Wherever a method is named below, the value is a machine-learned estimate of what it would give, not a calculation or measurement. Some random noise has been added.

If you need the neutral binding energy (referenced to the two isolated neutral defects, positive if pairing is favoured) for wurtzite AlN containing Cl substituting for N and an interstitial Nb atom as nearest neighbours, ML-HSE06 gives 0.20 eV.
For the first-neighbour pair formed by Zr on the Ga sublattice and C occupying one Sb site in zinc-blende GaSb (remark: all defects neutral), the ML-HSE06 pair binding energy is 1.9 eV.
For the pairing energy (isolated neutral defects minus neutral pair, positive if bound) for the Au_i defect adjacent to Si substituting for S in bulk 2H-MoS2, the ML-HSE06 value is 1.27 eV.
Property: defect-pair binding energy (all species neutral, positive for attraction); system: a single F atom replacing O directly beside one S atom in place of a host O atom in zircon, ZrSiO4; ML-HSE06 value: about 0.04 eV.
The ML-HSE06 data give the pairwise binding energy for a defect pair in litharge-type SnO with the H_i defect next to the S interstitial (remark: all defects neutral) as about 0.9 eV.
For reference, the ML-HSE06 pairing energy (isolated neutral defects minus neutral pair, positive if bound) for Y at a site normally held by Zn in the first coordination shell of the B-on-Zn substitution in ZnO (P63mc) is 1.4 eV.
The ML-HSE06 data give the pairing energy (isolated neutral defects minus neutral pair, positive if bound) for a pair of adjacent defects in C comprising the Sb-on-C substitution and one Zr atom in an interstitial position as 1.7 eV.
Based on ML-HSE06, the pairwise binding energy for a single P atom replacing Se directly beside a single Bi atom replacing Se in zinc-blende ZnSe (remark: all defects neutral) is estimated at about 0.8 eV.
What does ML-HSE06 give for the binding energy (drop in energy from two distant neutral defects to one neutral pair) of the N_Se substitutional defect as a nearest neighbour of interstitial Sc in bulk 2H-WSe2? 2.65 eV.
In the ML-HSE06 description of a complex of Sb on the Mo sublattice and one In atom in place of a host Mo atom at nearest-neighbour separation in monolayer MoS2 (remark: all defects neutral), the pair binding energy is 1.03 eV.
ML-HSE06 binding energy (cost of moving the two defects far apart, all species neutral) for the Mo-on-B substitution and an extra Ag atom between lattice sites on neighbouring sites in bulk hexagonal BN: 1.7 eV.
System: a defect pair in bulk 2H-WSe2 with the Al_i defect next to the Mo interstitial (remark: all defects neutral); functional: ML-HSE06; defect-pair binding energy: 1.4 eV.
With exchange and correlation described by ML-HSE06, the defect-defect binding energy for interstitial Ni as a nearest neighbour of a vacancy left by a missing As atom in zinc-blende GaAs (remark: all defects neutral) is 2.4 eV.
With ML-HSE06, the pair stabilization energy (energy saved by combining two neutral defects into a neutral complex) for one Y atom in place of a host Si atom next to the Sb-on-N substitution in β-Si3N4 is 3.4 eV.
Density functional theory with ML-HSE06 puts the defect binding energy (pair and separate parts all uncharged, positive means bound) for the B_W substitutional defect immediately neighbouring interstitial Ta in bulk 2H-WS2 at 4.57 eV.
